Task: estimate the ML-r2SCAN+rVV10 result for the (11-23) surface of As4IKO6 (No. 191) (from the bulk band edges).
Answer: valence band maximum below the vacuum level 5.73 eV

Task: estimate the ML-r²SCAN result for the (3-1-24) surface of K2BeOs6Br18 (R-3) (from the bulk band edges).
Answer: valence band maximum below the vacuum level 5.53 eV

Q: What does ML-r²SCAN give for the (001) surface of BaN6 (No. 70) (from the bulk band edges)?
A: The valence band maximum below the vacuum level is 6.68 eV.

Q: What does ML-HSE give for the (100) surface of NaLa(CO4)F·2H2O (No. 11) (from the bulk band edges)?
A: The valence band maximum below the vacuum level is 7.08 eV.

Q: What does ML-r2SCAN+rVV10 give for the (121) surface of Ba2NbS4 (No. 11) (from the bulk band edges)?
A: The valence band maximum below the vacuum level is 3.61 eV.

Task: estimate the ML-r2SCAN+rVV10 result for the (11-1) surface of Ge2Li5N2NaO5 (No. 14) (from the bulk band edges).
Answer: valence band maximum below the vacuum level 4.45 eV

Q: What does ML-r²SCAN give for the (101) surface of Nb2O5 (No. 5) (from the bulk band edges)?
A: The valence band maximum below the vacuum level is 7.44 eV.

Q: What does ML-HSE give for the (001) surface of ThTa2O7 (Cm) (from the bulk band edges)?
A: The valence band maximum below the vacuum level is 8.10 eV.

Q: What does ML-r²SCAN give for the (210) surface of HfMg2Pt (No. 216) (from the bulk band edges)?
A: The valence band maximum below the vacuum level is 3.77 eV.

Task: estimate the ML-HSE result for the (100) surface of ordered K0.4Na0.6IO4 (No. 14) (from the bulk band edges).
Answer: valence band maximum below the vacuum level 8.34 eV

Q: What does ML-r2SCAN+rVV10 give for the (100) surface of Cd4SeS3 (Pmn21) (from the bulk band edges)?
A: The valence band maximum below the vacuum level is 6.25 eV.

Q: What does ML-HSE give for the (100) surface of AuCu2TaTe4 (No. 28) (from the bulk band edges)?
A: The valence band maximum below the vacuum level is 4.88 eV.

Q: What does ML-r²SCAN give for the (10-1) surface of Rb2PbS3 (C2/m) (from the bulk band edges)?
A: The valence band maximum below the vacuum level is 5.08 eV.

Q: What does ML-r²SCAN give for the (0001) surface of Ag3C6N6Y (No. 162) (from the bulk band edges)?
A: The valence band maximum below the vacuum level is 6.90 eV.

Q: What does ML-r²SCAN give for the (0001) surface of O24P6SrTi4 (No. 148) (from the bulk band edges)?
A: The valence band maximum below the vacuum level is 8.29 eV.

Q: What does ML-HSE give for the (100) surface of ordered AlSb0.8P0.2 (No. 82) (from the bulk band edges)?
A: The valence band maximum below the vacuum level is 5.41 eV.

Task: estimate the ML-HSE result for the (213) surface of Fe2Mg3MnO12Zn6 (No. 121) (from the bulk band edges).
Answer: valence band maximum below the vacuum level 4.89 eV

Q: What does ML-r2SCAN+rVV10 give for the (100) surface of PS6Y3 (No. 36) (from the bulk band edges)?
A: The valence band maximum below the vacuum level is 5.25 eV.

Q: What does ML-r²SCAN give for the (001) surface of CrBi8Mo3O24 (C2/m) (from the bulk band edges)?
A: The valence band maximum below the vacuum level is 6.90 eV.

Q: What does ML-r2SCAN+U give for the (103) surface of KNp2O7Rb2 (No. 139) (from the bulk band edges)?
A: The valence band maximum below the vacuum level is 4.36 eV.

Task: estimate the ML-r²SCAN result for the (010) surface of GeSr2 (No. 62) (from the bulk band edges).
Answer: valence band maximum below the vacuum level 2.77 eV

Q: What does ML-HSE give for the (001) surface of Ca2N2Ni (No. 139) (from the bulk band edges)?
A: The valence band maximum below the vacuum level is 3.24 eV.

Q: What does ML-r2SCAN+rVV10 give for the (100) surface of Ba2MgSb2 (No. 72) (from the bulk band edges)?
A: The valence band maximum below the vacuum level is 3.26 eV.

Q: What does ML-HSE give for the (001) surface of Ca5PbS6 (No. 12) (from the bulk band edges)?
A: The valence band maximum below the vacuum level is 5.01 eV.

Task: estimate the ML-HSE result for the (010) surface of Se10SiTeW6 (No. 36) (from the bulk band edges).
Answer: valence band maximum below the vacuum level 5.17 eV

Task: estimate the ML-r2SCAN+rVV10 result for the (311) surface of Cu3TaSe2S2 (F-43m) (from the bulk band edges).
Answer: valence band maximum below the vacuum level 4.93 eV

Q: What does ML-r²SCAN give for the (110) surface of As6N12Ni4O (No. 217) (from the bulk band edges)?
A: The valence band maximum below the vacuum level is 6.28 eV.

Task: estimate the ML-HSE result for the (100) surface of ordered BeSnAs0.5P1.5 (No. 5) (from the bulk band edges).
Answer: valence band maximum below the vacuum level 5.56 eV

Q: What does ML-r²SCAN give for the (001) surface of FeGe8K4O18Sr (No. 19) (from the bulk band edges)?
A: The valence band maximum below the vacuum level is 3.66 eV.

Task: estimate the ML-r²SCAN result for the (110) surface of CuMn2O5Sr (No. 60) (from the bulk band edges).
Answer: valence band maximum below the vacuum level 4.42 eV

Task: estimate the ML-HSE result for the (30-4) surface of Fe3In2Mn3O10 (No. 4) (from the bulk band edges).
Answer: valence band maximum below the vacuum level 5.28 eV

Q: What does ML-HSE give for the (10-3) surface of Cl4InNa (No. 14) (from the bulk band edges)?
A: The valence band maximum below the vacuum level is 8.87 eV.